According to ML-r²SCAN+rVV10, Be3Ge6Bi15Sb2P4 [P-6m2] has a Drude plasma energy ħΩ_p of 2.64 eV.
At the ML-DFT (r2SCAN) level, La₈CoRh₅ [I-4] shows a Drude plasma energy ħΩ_p of 1.97 eV.